At the ML-r2SCAN with HSE06's shift level, amorphous Si54B32Zr11Ca3 oxide (remark: a learned potential made the glass; this method failed a lab check) shows an estimated Tauc bandgap E_g of 6.17 eV.